Surrogate-model predictions

| Crystal | Space group | System | Functional | Result |
|---|---|---|---|---|
| CdTe | F-43m | Ti_i(+1), zinc-blende | ML-r2SCAN | rate-limiting migration barrier 1.03 eV |
| ZnSe | F-43m | Te(Se) diffusing via V(Se) carrying total charge -2, zinc-blende | ML-estimated r2SCAN | hopping barrier for long-range diffusion 2.66 eV |
| tetragonal ZrO2 | - | Na on interstitial sites, q = +1 | ML-r2SCAN | migration energy 2.03 eV |
| monoclinic HfO2 | - | B on the Hf site paired with a Hf vacancy, q = -5 | surrogate r2SCAN | long-range migration barrier 1.77 eV |
| BN | F-43m | Be_B–V_B pair with charge -4, zinc-blende | ML-estimated r2SCAN | kinetic barrier to long-range diffusion 2.95 eV |
| Al | Fm-3m | vacancy-mediated Cu_Al (V_Al partner), fcc | surrogate r2SCAN | diffusion barrier 0.8 eV |
| SrTiO3 | - | mobile interstitial Zn in charge state 0, tetragonal | surrogate r2SCAN | diffusion barrier 1.13 eV |
| rutile SnO2 | - | interstitial Si, q = +2 | ML-r2SCAN | hopping barrier for long-range diffusion 0.96 eV |
| NiSi2 | Fm-3m | interstitially diffusing H, fluorite-type | surrogate r2SCAN | long-range migration barrier 0.59 eV |
| BAs | F-43m | Hf migration by the vacancy mechanism, zinc-blende, on B's site, paired with a vacancy of B, charge +1 | ML-r2SCAN | migration barrier 3.82 eV |
| hafnon, HfSiO4 | - | interstitial Mn, q = +1 | ML-HSE06 | migration barrier 0.59 eV |
| rhombohedral LiTaO3 | - | interstitial Ca in charge state +2 | ML-predicted r2SCAN | migration energy 2.1 eV |
| SiC | - | La_C with a neighbouring V_C, q = +3, 3C | surrogate r2SCAN | energy barrier for diffusion (excluding formation) 6.15 eV |
| Si2N2O | Cmc21 | carbon hopping via vacancies, orthorhombic, on N's site, paired with a vacancy of N, charge -2 | surrogate r2SCAN | migration energy 4.48 eV |
| orthorhombic NiSi | - | Cu_Si with a neighbouring V_Si | ML-estimated r2SCAN | long-range migration barrier 1.71 eV |
| rhombohedral yttrium oxyfluoride | - | diffusion of interstitial vanadium, neutral charge state | ML-estimated r2SCAN | migration barrier 1.72 eV |